crystal	symmetry	method	remark	result
AlCrSbO6	P42nm	ML-r²SCAN	-	predicted band gap 0.44 eV
Li2La2Al2Co15Ni	P-3m1	ML-r²SCAN	-	compression modulus 111 GPa
Ta-W-Ir glass (38 at.% W and 11 at.% Ir, balance Ta)	-	ML-r²SCAN	a learned potential made the glass	formation energy per atom 0.10 eV per atom
hexagonal PdInBi	P6₃/mmc	ML-r²SCAN+rVV10	-	predicted band gap 0.00 eV